ML-r²SCAN+rVV10 predicts that the tetragonal iron platinum (100)/cubic silicon(100) interface, lattice match 3 (remark: this method failed a lab check) has an interface separation energy of 4.1 J/m2.
ML-r²SCAN+rVV10 predicts that R-3m Sb2Te3(0001) on F-43m YNiSb(100) (remark: this method failed a lab check) has an interface separation energy of 1.2 J/m2.
ML-r²SCAN+rVV10 predicts that the tetragonal silver tetrafluoroaurate (110)/4H silicon carbide (0001)A interface, lattice match 2 (remark: this method failed a lab check) has an interface separation energy of 4.5 J/m2.
ML-r²SCAN+rVV10 gives the rock-salt lanthanum bismuthide (100)/hexagonal carbon(0001) interface (remark: this method failed a lab check) an interface separation energy of 0.3 J/m2.
ML-r²SCAN+rVV10 predicts that the monoclinic Ba$_2$ZnO$_3$(001)/orthorhombic tantalum(V) nitride (110) interface (remark: this method failed a lab check) has an interface separation energy of 1.7 J/m2.
ML-r²SCAN+rVV10 gives the cubic BaNbO$_3$(100)/tetragonal tantalum phosphide (001) interface (remark: this method failed a lab check) an interface separation energy of 3.1 J/m2.
ML-r²SCAN+rVV10 predicts that the orthorhombic Pd$_2$B(010)/cubic indium oxide (110) interface (remark: this method failed a lab check) has an interface separation energy of 1.7 J/m2.
ML-r²SCAN+rVV10 predicts that the cubic sodium selenide (110)/rhombohedral gallium oxide (10$\bar{1}$1) interface, lattice match 2 (remark: this method failed a lab check) has an interface separation energy of 1.1 J/m2.